Q: What does ML-DFT (r2SCAN) give for ZrIr₃ (Pm3̄m)?
A: The volume-normalized absorption cross section of a small nanosphere in water (400–700 nm) is 9.5 μm²/μm³.

Q: What does ML-r²SCAN+rVV10 give for La3Pd4Bi2 (C2/m)?
A: The volume-normalized absorption cross section of a small nanosphere in water (400–700 nm) is 15.2 μm²/μm³.

Task: estimate the ML-DFT (r2SCAN) result for Co₂ZnIn (P4mm).
Answer: volume-normalized absorption cross section of a small nanosphere in water (400–700 nm) 16.2 μm²/μm³

Q: What does ML-DFT (r2SCAN) give for Sc₂SnP (Cmcm)?
A: The volume-normalized absorption cross section of a small nanosphere in water (400–700 nm) is 13.0 μm²/μm³.